Estimated by a model fitted to DFT

According to ML-HSE, the zirconium-sodium pair (Zr_Hf–Na_i) in monoclinic hafnium oxide has a binding energy of the complex (positive = bound) for Zr_Hf[0] + Na_i[−1] → (Zr_Hf-Na_i)[−1] of 0.39 eV.